Q: What does ML-DFT (r2SCAN) give for the strontium zinc bromide Sr2Zn3Br2 (C2/m)?
A: The ω_p is 2.97 eV.

Task: estimate the ML-DFT (r2SCAN) result for LiPd2Cu5 intermetallic (Pbam).
Answer: ω_p 5.77 eV